Surrogate-model predictions

estimated r2SCAN+rVV10 run on cubic YPt3(110)/tetragonal Ta3B2(100) stack finished: W_sep = 4.87 J/m2
estimated r2SCAN+rVV10 run on Fm-3m Cu(110) on Fm-3m Rh(100) finished: W_sep = 3.9 J/m2
estimated r2SCAN+rVV10 run on hexagonal BeO(10-10)/cubic YNiBi(110) stack finished: W_sep = 0.91 J/m2
estimated r2SCAN+rVV10 run on cubic LaZn(110)/orthorhombic BaTiO3(100) stack (remark: this method failed a lab check: work of separation) finished: W_sep = 2.7 J/m2